Surrogate-model predictions

compound  space group  system  method  result
m-hafnium oxide  -  defect pair of a N interstitial and an O vacancy (N$_{i}$–V$_{O}$)  ML-HSE06 hybrid DFT  pairing energy (energy cost of separating the pair) for (V$_{O}$-N$_{i}$)$^{3-}$ from V$_{O}^{0}$ + N$_{i}^{3-}$ 1.01 eV
4H-SiC  P63mc  Co on C's site next to Mg on Si's site  estimated HSE06 hybrid DFT  pairing energy (energy cost of separating the pair) for (Co$_{C}$-Mg$_{Si}$)$^{0}$ from Co$_{C}^{+}$ + Mg$_{Si}^{-}$ 2.54 eV